ML-DFT (r2SCAN) predicts that a (111) slab of tetragonal La2O7PbPo (space group P-42m) (from the bulk band edges) has an ionization energy of 5.51 eV.
an ML model of a dielectric-dependent hybrid + spin-orbit coupling gives the β-AlIn0.25Ga0.75O3/β-Al1.25In0.5Ga0.25O3 interface, pseudomorphic on β-Ga2O3(001) (remark: this method failed a lab check) a valence band discontinuity ΔEv (positive if higher in β-AlIn0.25Ga0.75O3) of -0.04 eV.
ML-DD-RSH-CAM gives Mg_Sc in triclinic PSScSe3 (space group P-1) (remark: further charges may be stable) a charge-state transition level (0/-) referenced to the VBM of 0.75 eV.
ML-DFT (r2SCAN) predicts that a (001) slab of tetragonal AuPdSn4 (space group P4/mmm) has an electron work function of 4.38 eV.
ML-hybrid DFT (HSE06) predicts that monoclinic BiCrGe6O22Si3 (space group Cm) has a predicted energy gap of 2.64 eV.
ML-hybrid DFT (HSE06) predicts that a (131) slab of monoclinic CdMg5Te6 (space group C2/m) (from the bulk band edges) has an ionization energy of 5.02 eV.
ML-DFT (r2SCAN) predicts that Sb solute in hcp Co at 450 K has a Gibbs free energy of grain boundary segregation of -0.61 eV.
ML-hybrid DFT (HSE06) gives C_Sb in monoclinic AsSbSnZn (space group Cc) (remark: further charges may be stable) a charge-state transition level (0/-) referenced to the VBM of 0.01 eV.
ML-r2SCAN+rVV10 predicts that CuPd(110) on La-terminated X1 oxyorthosilicate-structured La2SiO5(010) (remark: this method failed a lab check) has a work of interfacial separation per unit area of 1.04 J m⁻².
ML-DFT (r2SCAN) predicts that the AlN(0001)–TaMoN interface has an interfacial energy γ of 0.63 J m⁻².
ML-DFT (r2SCAN) gives LiCrZrS4 (space group Imma) (remark: without LO-TO splitting) an ω_max(Γ) of 389 cm^-1.
ML-r2SCAN+U+rVV10 gives monoclinic F11OV3 (space group P2_1) a ΔHf of -2.86 eV/atom.